Surrogate-model predictions

## zinc-blende GaAs in F-43m, F on As's site next to a vacancy of Ga
ML-estimated HSE06 results
binding energy (Fermi level at the conduction band's bottom): 1.66 eV

## 4H-SiC in P63mc, substitutional Te on the Si site paired with Ga substituting for Si at nearest-neighbour distance
ML-HSE06 results
binding energy of the neutral pair: 2.63 eV

## monoclinic ZrO2 in P21/c, complex of substitutional W on the Zr site and one C atom in place of a host O atom at nearest-neighbour separation
ML-estimated HSE06 results
binding energy of the +6 complex: -0.52 eV

## silicon, single C interstitial and an extra Si atom between lattice sites on neighbouring sites
ML-estimated HSE06 results
binding energy (positive if they attract) (C_i(0) + Si_i(+1) → C_i–Si_i(+1)): 3.22 eV

## monoclinic HfO2 in P21/c, Li_Hf-N_O pair
estimated HSE06 results
binding energy of the complex formed via Li_Hf(-1) + N_O(+2) → Li_Hf–N_O(+1): 3.67 eV

## wurtzite AlN, Fe on Al's site next to Zn on Al's site
surrogate HSE06 results
energy gain upon Fe_Al(+1) + Zn_Al(0) → Fe_Al–Zn_Al(+1): 0.16 eV

## wurtzite GaN in P63mc, interstitial F next to interstitial N
surrogate HSE06 results
fixed-charge binding energy (q = 0): 1.08 eV

## Hf0.5Zr0.5O2 in hafnia's polar orthorhombic form, with Hf and Zr in alternate (001) planes, Ag occupying one Zr site next to one Mg atom in place of a host Zr atom
surrogate HSE06 results
binding energy (positive if they attract) (Fermi level at the host's own trapped hole's level): 0.89 eV

## alpha-quartz SiO2, tellurium in place of one oxygen atom next to substitutional zirconium on the silicon sublattice
ML-HSE06 results
binding energy (positive if they attract) (Te_O(+1) + Zr_Si(0) → Te_O–Zr_Si(+1)): 1.17 eV

## rutile SnO2, Ga on Sn's site next to S on O's site
estimated HSE06 results
binding energy (positive if they attract) (Ga_Sn(-1) + S_O(+4) → Ga_Sn–S_O(+3)): 2.95 eV

## α-Al2O3 in R-3c, Li on Al's site next to interstitial Cr
surrogate HSE06 results
binding energy (positive if they attract) (Li_Al(0) + Cr_i(+3) → Li_Al–Cr_i(+3)): 1.79 eV

## β-Ga2O3, interstitial gallium beside a lithium atom occupying a gallium site
ML-estimated HSE06 results
energy lowering upon pairing, Li_Ga(0) + Ga_i(+3) → Li_Ga–Ga_i(+3): 2.19 eV